Calculated results with some random noise added

| Compound | Case | Method | Remark | Eb for neutral pair from neutral constituents (positive = bound) [eV] |
|---|---|---|---|---|
| monoclinic HfO2 | Sr_Hf-C_O associate | approximate DFT-HSE06 | the host may rearrange around Sr_Hf(0) | 4.76 |